Values estimated by a neural network (not calculations)

We ran ML-DFT-HSE06 on Ca3Al2Si3Te12 in C2/m and found that its estimated minimum direct band gap is 1.7 eV.

We ran ML-DFT-HSE06 on monoclinic YLuO3 in C2/m and found that its estimated minimum direct band gap is 5.5 eV.

We ran ML-DFT-HSE06 on CsAsN2 in C2/c and found that its estimated minimum direct band gap is 4.0 eV.

We ran ML-r2SCAN+U on orthorhombic KCrO4 in Cmcm and found that its estimated minimum direct band gap is 2.0 eV.